Estimates for ideal, clean interfaces

ML-r2SCAN+rVV10 gives Pt(001) on B-ended AlB2(0001) (aluminium diboride structure) (remark: this method has passed no lab check, and failed one on pairs that react) a work of separation of 3.76 J/m². ML-r2SCAN+rVV10 predicts that pyrochlore Bi<sub>2</sub>Ir<sub>2</sub>O<sub>7</sub>(100) grown on orthorhombic K<sub>2</sub>PtS<sub>2</sub>(001) (remark: this method failed a lab check: work of separation) has a work of separation of 0.88 J/m².